Surrogate-model predictions

crystal & theory & remark & work of separation [J/m^2] \\
\hline
HfB2 (11-20)/Tm (10-10) interface & estimated r2SCAN+rVV10 & - & 4.5 \\
R-3 CrI3(0001) on P63/mmc CaIn2P2(0001) & estimated r2SCAN+rVV10 & - & 0.47 \\
LaRh2 (100)/Cr3C (011) interface & estimated r2SCAN+rVV10 & - & 3.88 \\
Sc5Ge3 (0001)/PbTi3O7 (001) interface & estimated r2SCAN+rVV10 & this method failed a lab check: work of separation & 2.56 \\
ZnO (11-20)/LaGaO3 (100) interface & estimated r2SCAN+rVV10 & - & 1.44 \\
PdGa (111)/Ti3InN (111) interface & estimated r2SCAN+rVV10 & - & 3.33 \\
cubic GeTe (100)/CuRhO2 (01-12) interface & estimated r2SCAN+rVV10 & - & 1.56 \\
La2GeI2 (0001)/AgScSe2 (10-10) interface & estimated r2SCAN+rVV10 & - & 0.22 \\
Co2AlSi2 (11-20)/LuIr2 (110) interface & estimated r2SCAN+rVV10 & - & 4.11 \\
Cr(110) on TaSi2(0001) (C40 structure) & estimated r2SCAN+rVV10 & this method has passed no lab check, and failed one on pairs that react & 4.59 \\
FePt (101)/CuInSe2 (110) interface & estimated r2SCAN+rVV10 & this method failed a lab check: work of separation & 1.42 \\
YMg (100)/RuB2 (110) interface & estimated r2SCAN+rVV10 & - & 3.36 \\
YbIn (110)/BaF2 (110) interface & estimated r2SCAN+rVV10 & this method failed a lab check: work of separation & 0.8 \\
MgGeP2 (110)/Mg2Ge (110) interface & estimated r2SCAN+rVV10 & - & 1.27 \\
Pm-3m PrHg(110) on Pnma GdScO3(100) & estimated r2SCAN+rVV10 & this method failed a lab check: work of separation & 1.65 \\
AcH2 (111)/V6Si5 (011) interface & estimated r2SCAN+rVV10 & - & 1.79 \\
TaN (10-11) (P-6m2)/SrP (10-10) interface & estimated r2SCAN+rVV10 & this method failed a lab check: work of separation & 2.52 \\
Ti5Al2C3 (0001)/RuO2 (101) interface & estimated r2SCAN+rVV10 & - & 5.6 \\
Pnma Co2Si(101) on Pmmn Cu3Sn(001) & estimated r2SCAN+rVV10 & - & 3.16 \\
Pm-3m SrZrO3(110) on F-43m InAs(110) & estimated r2SCAN+rVV10 & - & 1.22 \\
Rh2P (111)/TaN (10-10) (P-62m) interface & estimated r2SCAN+rVV10 & - & 3.34 \\
TaN (11-20) (P-6m2)/TbPO4 (110) interface & estimated r2SCAN+rVV10 & this method failed a lab check: work of separation & 2.07 \\
ZrTe2 (0001)/cubic ZnS (111)A interface & estimated r2SCAN+rVV10 & this method failed a lab check: work of separation & 0.29 \\
LaPb3 (100)/Sr3SiO (010) interface & estimated r2SCAN+rVV10 & this method failed a lab check: work of separation & 1.18 \\
Th (100)/Ta4N5 (100) interface & estimated r2SCAN+rVV10 & - & 3.29 \\
CuMnAs (001)/Co2MnSi (211) interface & estimated r2SCAN+rVV10 & - & 3.3 \\
Pnma Ir2Si(100) on Cmcm ScSi(010) & estimated r2SCAN+rVV10 & - & 4.71 \\
LaMg3 (111)/CeO2 (111) interface & estimated r2SCAN+rVV10 & this method failed a lab check: work of separation & 2.06 \\
Pd2Ge (11-21)/CdAs2 (110) interface & estimated r2SCAN+rVV10 & this method failed a lab check: work of separation & 1.34 \\
TiSb2 (112)/CuAu3 (111) interface & estimated r2SCAN+rVV10 & - & 1.95 \\
Cmcm Pd3S(001) on Pm-3m TiIr3(110) & estimated r2SCAN+rVV10 & - & 3.74 \\
P-3m1 SrMg2Bi2(10-11) on Cmcm CsCuO(010) & estimated r2SCAN+rVV10 & - & 0.52 \\